Machine-learning estimates, not calculations

Sr-terminated SrZrO₃(101)–Ni(111) interface
functional: estimated r2SCAN+rVV10
remark: this method failed a lab check: a work of adhesion's change between two substrates
reversible work per unit area to separate the interface into two free surfaces: 1.41 J m-2

cubic PaIr₃(110)/cubic Cu(110) interface
functional: estimated r2SCAN+rVV10
work per unit area to separate the interface into two free surfaces: 3.82 J m-2

Pm-3n Nb3Te(100) on Cmcm ZrSi(010)
functional: estimated r2SCAN+rVV10
work per unit area to separate the interface into two free surfaces: 3.13 J m-2

cubic Al(111)/orthorhombic Cu₂SnTe₃(121) interface
functional: estimated r2SCAN+rVV10
work per unit area to separate the interface into two free surfaces: 0.88 J m-2

P4/mmm BaNb7O9(001) on Cmcm YGe(001)
functional: estimated r2SCAN+rVV10
work per unit area to separate the interface into two free surfaces: 1.5 J m-2

tetragonal HgI₂(001)/rhombohedral SrZrN₂(101̄4) interface
functional: estimated r2SCAN+rVV10
work per unit area to separate the interface into two free surfaces: 0.5 J m-2

tetragonal NbAs(101)/cubic Cu(111) interface
functional: estimated r2SCAN+rVV10
work per unit area to separate the interface into two free surfaces: 2.62 J m-2

TiAl(101) on WO2(111) (tugarinovite structure)
functional: estimated r2SCAN+rVV10
remark: this method has passed no lab check, and failed one on pairs that react
reversible work per unit area to separate the interface into two free surfaces: 3 J m-2

V(110) on LaGaO3(100) (orthorhombic perovskite structure)
functional: estimated r2SCAN+rVV10
remark: this method failed a lab check: a work of adhesion's change between two substrates
reversible work per unit area to separate the interface into two free surfaces: 3.23 J m-2

tetragonal SnO₂(101)/trigonal SrMg₂Bi₂(0001) interface
functional: estimated r2SCAN+rVV10
work per unit area to separate the interface into two free surfaces: 1.38 J m-2

cubic Ag(111)/cubic K₂SnCl₆(110) interface
functional: estimated r2SCAN+rVV10
remark: this method failed a lab check: work of separation
work per unit area to separate the interface into two free surfaces: 0.3 J m-2

orthorhombic CaAg(010)/orthorhombic BaAg₂(112) interface
functional: estimated r2SCAN+rVV10
work per unit area to separate the interface into two free surfaces: 1.06 J m-2

hexagonal Nb₃S₄(101̄0)/cubic Ge(111) interface
functional: estimated r2SCAN+rVV10
remark: this method failed a lab check: work of separation
work per unit area to separate the interface into two free surfaces: 1.48 J m-2

hexagonal LaZn₅(112̄1)/orthorhombic Ta₅B₆(010) interface
functional: estimated r2SCAN+rVV10
work per unit area to separate the interface into two free surfaces: 3.53 J m-2

Fm-3m PbSe(110) on Pa-3 SrN2O6(110)
functional: estimated r2SCAN+rVV10
work per unit area to separate the interface into two free surfaces: 0.24 J m-2

cubic Pb(110)/hexagonal PtSn(101̄0) interface
functional: estimated r2SCAN+rVV10
work per unit area to separate the interface into two free surfaces: 1.48 J m-2

cubic Y₂Ti₂O₇(100)/hexagonal AlN(101̄0) interface
functional: estimated r2SCAN+rVV10
work per unit area to separate the interface into two free surfaces: 1.61 J m-2

cubic Co₂FeAl(110)/rhombohedral Bi₂Te₃(0001) interface
functional: estimated r2SCAN+rVV10
remark: this method failed a lab check: work of separation
work per unit area to separate the interface into two free surfaces: 1.09 J m-2

cubic Co₂FeAl(111)/cubic Mg₂Si(111) interface
functional: estimated r2SCAN+rVV10
remark: this method failed a lab check: work of separation
work per unit area to separate the interface into two free surfaces: 2.69 J m-2

orthorhombic Pd₇Se₄(010)/cubic NdZn(100) interface
functional: estimated r2SCAN+rVV10
work per unit area to separate the interface into two free surfaces: 3.26 J m-2

cubic TiW(110) [bcc (110)]/hexagonal WC(101̄0) interface
functional: estimated r2SCAN+rVV10
work per unit area to separate the interface into two free surfaces: 6.08 J m-2

cubic CaSe(100)/orthorhombic Sb₂Se₃(101) interface
functional: estimated r2SCAN+rVV10
work per unit area to separate the interface into two free surfaces: 0.35 J m-2

ZrC(110)–Ca(111) interface
functional: estimated r2SCAN+rVV10
remark: this method has passed no lab check, and failed one on pairs that react
reversible work per unit area to separate the interface into two free surfaces: 2.68 J m-2

cubic HfMo₂(110)/hexagonal Hf₅Si₃(101̄0) interface
functional: estimated r2SCAN+rVV10
work per unit area to separate the interface into two free surfaces: 5.61 J m-2

Ta-terminated Ta₂AlC(0001)–Zn(0001) interface
functional: estimated r2SCAN+rVV10
remark: this method has passed no lab check, and failed one on pairs that react
reversible work per unit area to separate the interface into two free surfaces: 3.54 J m-2

Fm-3m PbS(111) on F-43m GaSb(111)B
functional: estimated r2SCAN+rVV10
work per unit area to separate the interface into two free surfaces: 0.88 J m-2

R-3c NaNO3(0001) on P63/mmc WSe2(0001)
functional: estimated r2SCAN+rVV10
work per unit area to separate the interface into two free surfaces: 0.2 J m-2

rhombohedral Al₂O₃(0001)/orthorhombic TlAgTe(100) interface
functional: estimated r2SCAN+rVV10
work per unit area to separate the interface into two free surfaces: 1.06 J m-2

P63/mmc Mg(0001) on Fm-3m Ag(110)
functional: estimated r2SCAN+rVV10
work per unit area to separate the interface into two free surfaces: 1.78 J m-2

monoclinic LiTa₃O₈(110)/cubic PbS(110) interface
functional: estimated r2SCAN+rVV10
work per unit area to separate the interface into two free surfaces: 0.5 J m-2

Pnnm OsP2(001) on P63/mmc MoSe2(0001)
functional: estimated r2SCAN+rVV10
work per unit area to separate the interface into two free surfaces: 0.86 J m-2

Fd-3m NdMg2(110) on P-6m2 MoC(10-10)
functional: estimated r2SCAN+rVV10
work per unit area to separate the interface into two free surfaces: 3.41 J m-2